K2LaCeO4 (space group P2/m, No. 10) was studied in ML-r2SCAN+U, where its average electron effective mass equals 0.97 m_e.
Al2Te3 (space group Cc, No. 9) was studied in ML-r2SCAN, where its static dielectric constant ε_0 equals 9.7.